Estimates, from a fitted model

compound | ML-estimated bandgap [eV]
NaLa2TaO3.6S2.4 = 2.72
K0.8Ni0.96Fe0.64Se2 = 0.61
LiSmSiS4 = 3.41
SrZn3Se4 = 2.61
AgKGa2S4 = 2.74
Rb2Dy2Ti2.55Pd0.45O10 = 2.73
K2CdGe3Se8 = 2.27
Cs1.94Li0.06PrO3 = 3.42